Neural-network predictions for materials that may not exist (not first-principles results).

When a-Si₀.₁₄Sb₀.₁₂Te₀.₇₄ is calculated with ML-r²SCAN+D3 (remark: a learned potential made the glass), the formation energy is 0.05 eV/atom.
When Rb₂LiNpS₄ (P2/m) is calculated with ML-r²SCAN+rVV10, the predicted band gap is 0.70 eV.
When P21/c La2Si2O7(011) on R-3c CaCO3(0001) is calculated with ML-r²SCAN+rVV10 (remark: this method failed a lab check), the work of separation is 1.32 J/m².
When Mo3WO6 (Cm) (at 300 K) is calculated with ML-r²SCAN+U, the isotopically pure lattice thermal conductivity is 17.3 W/(m K).